Estimates, from a fitted model

# ML-estimated elastic modulus E [GPa]
Y0.992Pr0.008As0.994P0.006O4 | 155
Ca2CdP2Au | 89
CuSbSeO | 79
Ti2V3C4N0.94B0.06 | 446
Nb0.62Fe2.38 | 230
Zn0.84Ni0.18Pt0.9408Rh0.0392 | 185
Sr3In4O9 | 132
Ti0.21Zr0.79B2 | 524
Sr2Cd | 24.8
Ni1.43Ti0.57 | 220
Ni3.04Al0.88Nb0.0024Ta0.0776 | 217
SiC0.9153O0.1017B0.015 | 361
Sc2MnWO6 | 188
Sr0.08La0.92B6 | 296
Ti0.92Nb0.08C | 466
Ti0.6Al0.4O | 280
Mn2.34Ge1.66 | 166
BAlNi | 218
Fe0.88Ni0.12 | 180
Tm0.0667Er0.6003Yb0.667Lu0.667Si2O7 | 193
Ca2BiSbO6 | 159
SrSm0.4Nd1.6O4 | 142
Zr3Cr2 | 88
Ni0.9Ge0.1 | 211
Ba0.92Ni4Sb6.86Sn5.14 | 115
Ta0.33Fe0.335Al0.3216Ga0.0134 | 247
Mg2.99Sm0.01Ge0.6Bi1.4 | 45.1
Sc10Pt0.69S3.31 | 111
MnNiRh (Fm-3m) | 196
HfZrTaTiVSn5 | 158
Rh2ReC4 | 278
AgH6O3N | 24.6